Surrogate-model predictions

Q: What does ML-estimated r2SCAN+rVV10 give for TiSi(001) (Pnma) on top of CaMg$_2$Bi$_2$(0001) (P$\bar{3}$m1) (remark: this method failed a lab check: work of separation)?
A: The work of separation (WoS) is 1.25 J m⁻².

Q: What does ML-estimated r2SCAN+rVV10 give for ScB$_2$(11$\bar{2}$0) (P6/mmm) on top of Sr$_2$B$_2$O$_5$(101) (P2$_1$/c) (remark: this method failed a lab check: work of separation)?
A: The work of separation (WoS) is 1.42 J m⁻².